Formula	Space group	Method	Interband ε2 at 0.5 eV
ScHf4Rh5	P4/mmm	ML-r2SCAN	52
Cu2Rh2Ti	C2/m	ML-r2SCAN	64
Ni4TiMg3	P4/mmm	ML-r2SCAN	79
ZrMnZnS4	Imma	ML-r2SCAN+rVV10	1.89
La6Ge2As	Immm	ML-r2SCAN	56
Ca2Zn2Pd	R-3m	ML-r2SCAN	74
Ti9Al2Mg3	I4_1/acd	ML-r2SCAN	58
ordered Ga0.625Al0.375	R-3	ML-r2SCAN	230
ordered Zr3Zn13In18Sb4.5As0.5	P4/mmm	ML-r2SCAN	115
LaMgFeRh	Pmc21	ML-r2SCAN	60
ZnInLa2	P4/mmm	ML-r2SCAN	27.8
InNi2Zr2	P4/mbm	ML-r2SCAN	46
Co6ZrY5	Immm	ML-r2SCAN	19.3
IrCa3Ge	C2/m	ML-r2SCAN	29.0
Nb10Ge6Bi	Pmm2	ML-r2SCAN	84
Si2PtZn3	R-3m	ML-r2SCAN	30.2
AlCr5Nb4	P4/mmm	ML-r2SCAN	53
Zn14AgPt	P-3	ML-r2SCAN	106
Zr3Co9Pd3Au3N2	Pm-3m	ML-r2SCAN	52
CeLa3Te2	I4/mmm	ML-r2SCAN+rVV10	57
Pt3InLa	Imma	ML-r2SCAN	60
InCu3S4	R3m	ML-r2SCAN+rVV10	31.7
Ga4Cu3Sc2	Fmmm	ML-r2SCAN	66
V2ZnHo2	Cmmm	ML-r2SCAN	48